Approximate values: calculated results with some random noise added.

The VBM of WSi2N4 relative to InSe obtained with approximate r2SCAN+rVV10 with HSE06 band edges for an indium monoselenide/WSi2N4 van der Waals heterostructure (remark: this method failed a lab check: barrier for holes) is 0.9 eV.
Checked the approximate r2SCAN+rVV10 with HSE06 band edges VBM of PbI2 relative to BN for a boron nitride/lead iodide van der Waals heterostructure (remark: this method failed a lab check: barrier for holes) and got 0.51 eV.
According to approximate r2SCAN+rVV10 with HSE06 band edges, the VBM of HfNI relative to SnS2 for a tin disulfide/hafnium nitride iodide van der Waals heterostructure (remark: this method failed a lab check: barrier for holes) equals about 2.0 eV.
Property: VBM of PtSe2 relative to BiTeBr; system: a bismuth tellurobromide/platinum diselenide van der Waals heterostructure (remark: this method failed a lab check: barrier for holes); approximate r2SCAN+rVV10 with HSE06 band edges value: about 0.5 eV.
The short answer is that the approximate r2SCAN+rVV10 with HSE06 band edges VBM of WSe2 relative to ZrS3 for a zirconium trisulfide/tungsten diselenide van der Waals heterostructure (remark: this method failed a lab check: barrier for holes) is 0.36 eV.
Here the VBM of SnS2 relative to LaOCl for a lanthanum oxychloride/tin disulfide van der Waals heterostructure (remark: this method failed a lab check: barrier for holes) is given by approximate r2SCAN+rVV10 with HSE06 band edges as 0.76 eV.
In approximate r2SCAN+rVV10 with HSE06 band edges, the VBM of GeH relative to MoTe2 associated with MoTe2 on GeH (remark: this method failed a lab check: barrier for holes) is -0.5 eV.
